Estimates, from a fitted model

Parameter used for MgCu3BrO6F (P6_3/mmc) — ML-estimated lattice constant c: 10.4 Å
Parameter used for SbAsSe (P4/nmm) — ML-estimated lattice constant c: 10.6 Å
Parameter used for Mo3Sb0.5Te6.5 — ML-estimated modulus of compression: 45.2 gigapascals
Parameter used for Tm0.8Al2.2 — ML-estimated θ_D: 418 K